Estimates, from a fitted model

For each compound: ML-estimated coefficient of thermal conductivity [W/(cm K)]; ML-estimated formation enthalpy [eV per atom]; ML-estimated point of fusion [K]
CuBiSe2 is 0.0076 -0.31 921
Bi3NbO7 is 0.0088 -1.79 1400
FeLa2S4 is 0.0135 -1.94 1752
Zn0.14Mg0.86Se is 0.0221 -1.42 1556
CdKP is 0.0348 -0.48 1133
Cu0.88Ag0.1In0.7Sb0.3Te2 is 0.0117 -0.27 906
CuCo1.21Ge0.79S4 is 0.0257 -0.51 1132
GaNaS2 is 0.0350 -1.18 1167
F10LuNa2PdSm is 0.0162 -3.41 1072
Ba0.87Ge0.13Te is 0.0092 -1.73 1575
AsOS2Sm is 0.0182 -1.79 1173
Gd2Na3Se4 [Pnma] is 0.0143 -1.73 1489
Ga3O6Y is 0.067 -2.69 2045
Be4CdGa2 is 0.393 0.01 1077
AgCoSe2 is 0.0444 -0.29 1083
Cd2Si is 0.074 0.02 854